Values estimated by a neural network for possibly hypothetical materials (not calculations):

Calculations on Si47Te53 glass with ML-r2SCAN with HSE06's shift (remark: a learned potential made the glass; this method failed a lab check) yield an estimated band gap energy by the Tauc method of 1.16 eV.